# Values estimated by a neural network for materials that may not exist

When BaYAgSeS₂ in Cmcm, orthorhombic is calculated with ML-r2SCAN and r2SCAN+rVV10, the total (electronic + ionic) dielectric constant is 14.6.
We ran ML-r2SCAN and r2SCAN+rVV10 on BaCuScTe2S in Cmcm and found that its total (electronic + ionic) dielectric constant is 18.7.
We ran ML-DFT (r2SCAN) on NdGeBO5 in P21/c and found that its total (electronic + ionic) dielectric constant is 10.5.
When Mn2O(AsO4) in Pnma is calculated with ML-r2SCAN+U and HSE06, the total (electronic + ionic) dielectric constant is 10.5.